Formula & Space group & Case & Method & Remark & Result \\
\hline
HgBe3Se4 & P-43m & Be and Hg on each other's sites, charge: 0 & ML-r²SCAN+rVV10 & - & energy required to interchange two atoms on nearby lattice sites -0.1 eV \\
β-(Al$_{0.375}$Ga$_{0.625}$)$_{2}$O$_{3}$/β-Al$_{0.5}$In$_{0.25}$Ga$_{1.25}$O$_{3}$ heterostructure on a (001) β-Al$_{0.75}$In$_{0.25}$GaO$_{3}$ substrate & - & - & an ML model of a dielectric-dependent hybrid+SOC & this method failed a lab check & electron barrier from β-Al$_{0.75}$Ga$_{1.25}$O$_{3}$ into β-Al$_{0.5}$In$_{0.25}$Ga$_{1.25}$O$_{3}$ -0.4 eV \\